Machine-learning estimates for known or invented materials (not first-principles results):

cubic C (110) on top of cubic Cu<sub>3</sub>TaS<sub>4</sub> (110) by ML-r2SCAN+rVV10 (remark: this method failed a lab check) -> interfacial work of separation 1.28 J m⁻²
interface of LaGaO<sub>3</sub> with Sr<sub>0.5</sub>Ba<sub>0.5</sub>TiO<sub>3</sub>, coherently strained to (001)-oriented KNb<sub>0.25</sub>Sb<sub>0.75</sub>O<sub>3</sub> by an ML model of a dielectric-dependent hybrid + SOC (remark: this method failed a lab check) -> CBO (Ba<sub>0.5</sub>Sr<sub>0.5</sub>TiO<sub>3</sub> relative to LaGaO<sub>3</sub>) -2.04 eV
Mn3Ge2N2O7 (P-1) by ML-r2SCAN+rVV10 (remark: without LO-TO splitting) -> top zone-centre optical mode 939 cm⁻¹
BeGa2Se4 (I-4) by ML-r2SCAN and r2SCAN+rVV10 -> clamped-ion dielectric permittivity ε(∞) 6.75
Sb<sub>3</sub>As<sub>9</sub>Pb<sub>8</sub>Se<sub>3</sub>S (010) surface (P2/c) by ML-r2SCAN+rVV10 -> workfunction 4.31 eV
SnReRu<sub>2</sub> (100) surface (Fm-3m) by ML-r2SCAN -> workfunction 4.25 eV
PdPt3In (Pnma), (210) surface by ML-r2SCAN -> workfunction 5.05 eV
1L GaTe/AuAl<sub>2</sub> (111) by ML-r2SCAN+rVV10 with HSE06 band edges (remark: this method failed a lab check) -> n-type Schottky barrier height 0.56 eV
C<sub>11</sub>H<sub>12</sub>Cl<sub>2</sub>N<sub>6</sub>O (P-1) by ML-HSE06, on the structure from r2SCAN -> optical dielectric constant ε<sub>∞</sub> calculated with HSE06 2.82
C<sub>15</sub>H<sub>19</sub>NO<sub>2</sub>S (P-1), interstitial Mg atom (Mg<sub>i</sub>) by an ML model of the study of a defect (r2SCAN, against HSE06's band edges, with one trapped carrier's self-interaction removed) (remark: further charges may be stable) -> defect formation energy (DFE) with E<sub>F</sub> at the center of the band gap, under defect-favoring growth conditions 3.74 eV
Ni (111) bonded to HfSi (210) (FeB type) by ML-r2SCAN+rVV10 (remark: this method failed a lab check) -> interfacial work of separation 3.98 J m⁻²
P3Se4 (Fd-3m) by ML-r2SCAN -> shear modulus 6.1 GPa